Estimates for ideal, clean interfaces

## tin selenide (100) [Pnma] deposited on RbTbSe2(10-14)
estimated r2SCAN+rVV10 results
work of interfacial separation: 0.5 J/m2